Estimated by a model fitted to DFT

ML-r2SCAN meta-GGA predicts that migration of the S_{C}–V_{C} pair in 3C-SiC (q = 0) has a migration barrier of 4.24 eV.
ML-r2SCAN meta-GGA predicts that migration of the Ti_{B}–V_{B} pair in zinc-blende BAs (q = +2) has a migration barrier of 3.87 eV.
ML-predicted r2SCAN meta-GGA predicts that interstitial vanadium diffusion in polar orthorhombic HfO2 (q = 0) has a migration barrier of 2.24 eV.
ML-r2SCAN meta-GGA predicts that Mo_{i} diffusion in wurtzite BeO (q = +1) has a migration barrier of 1.78 eV.
surrogate r2SCAN meta-GGA gives Hf_{i} diffusion in zinc-blende ZnTe (q = +1) a migration barrier of 1.68 eV.
surrogate HSE06 hybrid DFT predicts that Zn_{i} diffusion in monoclinic ZrO2 (q = +2) has a migration barrier of 2.19 eV.
surrogate HSE06 hybrid DFT predicts that P_{i} diffusion in zinc-blende CdTe (q = +1) has a migration barrier of 0.75 eV.
estimated r2SCAN meta-GGA gives migration of the H_{Ti}–V_{Ti} pair in rock-salt TiN a migration barrier of 2.64 eV.
estimated r2SCAN meta-GGA gives Mo_{i} diffusion in θ-Al2O3 (q = +6) a migration barrier of 2.37 eV.
surrogate HSE06 hybrid DFT predicts that Mn migration by the interstitial mechanism in ZnO (P63mc) (wurtzite, charge +1) has a migration barrier of 0.77 eV.
ML-r2SCAN meta-GGA predicts that Sc_{i} diffusion in fluorite-type CaF2 (q = +3) has a migration barrier of 2.48 eV.
estimated r2SCAN meta-GGA predicts that migration of the Hf_{N}–V_{N} pair in rock-salt ZrN has a migration barrier of 3.93 eV.
surrogate HSE06 hybrid DFT predicts that P_{i} diffusion in zinc-blende GaSb (q = +1) has a migration barrier of 0.68 eV.
ML-predicted r2SCAN meta-GGA gives Ni_{i} diffusion in rock-salt MgO (q = +1) a migration barrier of 0.25 eV.
ML-predicted HSE06 hybrid DFT gives Cd_{i} diffusion in cuprite Cu2O (q = +2) a migration barrier of 0.4 eV.